Cu3 Ir6 O18 Zr2 (Pmma, No. 51), (011) face
functional: ML-r²SCAN+rVV10
E<sub>vac</sub> − E<sub>F</sub>: 5.5 eV

Sm2MoMn3Ge4 (C2)
functional: ML-r²SCAN
plasma frequency: 1.4 eV

In1 O3 Sc1 (Pnma, No. 62)
functional: ML-r²SCANh
ε<sub>s</sub>: 30

ordered Mg<sub>0.2</sub>Zn<sub>0.8</sub>S (P3m1, No. 156), point defect Al<sub>Zn</sub>, under the most favorable growth conditions for the defect
functional: ML-r²SCAN with HSE06 band edges
remark: further charges may be stable
defect formation energy E^f for a mid-gap Fermi level: -0.4 eV

Bi2 Ca1 Nb1 O9 Ti1 (P2<sub>1</sub>, No. 4)
functional: ML-HSEsol
ε<sub>s</sub>: 44

C<sub>2</sub>H<sub>16</sub>N<sub>2</sub>Na<sub>4</sub>O<sub>16</sub>P<sub>4</sub>Mg (P-1, No. 2)
functional: ML-r²SCAN+rVV10
electron band mass: 0.6 m_0

a-P<sub>0.7</sub>Hf<sub>0.3</sub>O<sub>2.35</sub>/4H-SiC
functional: ML-r²SCAN with hybrid band edges
remark: a learned potential made the glass; this method failed a lab check
electron barrier from the semiconductor into the insulator: 3.6 eV

cubic ScPtSb (110)/cubic NdSe (100) junction
functional: ML-r²SCAN+rVV10
remark: this method failed a lab check
separation work: 1.4 J/m^2

Bi3CuO5 (Cm)
functional: ML-r²SCAN+U
bulk modulus B<sub>0</sub>: 46 GPa

Bi1 Ca2 Ga1 P1 (P2<sub>1</sub>/m, No. 11)
functional: ML-HSE06
estimated band gap: 0.0 eV

VTi2Al (P42/mmc)
functional: ML-r²SCAN
plasma frequency: 2.4 eV

Hf5 Mg1 Sb3 (P6<sub>3</sub>/mcm, No. 193), (10-10) face
functional: ML-RPBE
ΔE_OH* (RPBE): -2.0 eV